Estimated by a model fitted to DFT

Formula; Functional; Interface separation energy [J/m2]
orthorhombic tantalum monoboride (001) covered by monoclinic Hf2Te(001); surrogate r2SCAN+rVV10; 2.28
Cmcm Hf3AlN(021) on P-3m1 Ta2C(10-10); surrogate r2SCAN+rVV10; 5.53